ML-r2SCAN+rVV10 predicts that the Nb2CS2/single-layer h-BN contact has an ideal work of separation (unrelaxed) of 0.3 J/m².

ML-GGA-PBEsol predicts that a (111) slab of Ti2MoN4 (space group #65) has an E_surf of 1.3 J/m².

ML-r2SCAN+rVV10 predicts that a (120) slab of Cu3CdO4 (space group #31) has an E_surf of 1.1 J/m².

ML-r2SCAN with HSE06 band edges gives Cl on S's site in Cu2HgGeSeS3 (space group Cm) (remark: further charges may be stable) an E(+1/0) - E_VBM of 0.9 eV.